crystal; theory; remark; Φ_Bn [eV]
hexagonal Ti(101̄0)/tetragonal Cu₂ZnGeS₄(103) interface; ML-r2SCAN+rVV10 with HSE06 band edges; this method failed a lab check; 0.8
Pmmn Cu3Al(100) on Pnma MoO3(100); ML-r2SCAN+rVV10 with HSE06 band edges; this method failed a lab check; 0.2
hexagonal WN(101̄2)/ferroelectric orthorhombic ZrO₂(110) interface; ML-r2SCAN+rVV10 with HSE06 band edges; this method failed a lab check; 1.4
hcp Tl(101̄0)/hexagonal MnTe(101̄0) interface; ML-r2SCAN+rVV10 with HSE06 band edges; this method failed a lab check; 0.4